Predictions of a model fitted to DFT for possibly hypothetical materials (not simulated directly).

K$_{2}$SrCeSe$_{4}$ (P2/m, monoclinic), Ce-site vacancy, at the chemical potential limit most favorable to the defect
functional: ML-r2SCAN with HSE06 band edges
remark: further charges may be stable
formation energy with the Fermi level at midgap: 2.8 eV

Ba3Al2Sb4 (C2/m)
functional: ML-r2SCAN+rVV10
unscreened plasma frequency: 0.7 eV

WGe$_{2}$ (P321, trigonal), (10-11) surface plane
functional: ML-RPBE
energy of adsorption of CO (GGA-RPBE): -1.4 eV

NiZn$_{3}$Si$_{4}$ (Pm, monoclinic), (010) surface plane
functional: ML-RPBE
RPBE adsorption energy of H: -0.2 eV